Approximate values from a learned model for materials that may not exist.

Crystal  Space group  Method  Plasma frequency [eV]
tetragonal Sc₄Pd₂Zn  No. 123  ML-r²SCAN  3.85
LaGa4In2Sn  R-3m  ML-r²SCAN  5.72